Estimates, from a fitted model

Columns: ML-estimated band gap [electron volts]; ML-estimated mean atomic volume [Å³]
Cs₂NaLuI₆ 4.2 44.2
La₄.₉Ca₀.₁Cu₆.₃₃S₇O₄ 2.1 17.29
Ba₃P₃ClS₁₀ 3.6 26.3
W0.01Mo0.99Pb2O5 4.2 17.15
Cd₂Se₂.₆₅Te₀.₃₅ 1.4 27.1
Er(GaSe2)3 2.2 24.8
SrAg2SnS4 1.6 23.6
CeTlCuSe₃ 1.1 25.9
BaNaN 1.0 21.8
SnSe₀.₈₇S₀.₀₉₂I₀.₀₃O₀.₀₀₈ 0.9 27.1
Au7Br11O5 1.3 24.9
Ti₀.₉₃V₀.₀₇O₂ 3.0 10.74
KAl₀.₂Te₁.₈O₆ 1.9 14.34
Zr₁.₆₇₄Pt₀.₁₈₆CuS₄ 1.1 20.3
CoSe₂Ag 0.42 18.99
H₂SCl₆ 3.4 22.4